# Values estimated by a neural network for known or invented materials (not simulated directly)

ML-r2SCAN run on AlN(000-1)–Mo3Ge interface finished: specific interfacial energy = 2.55 J/m^2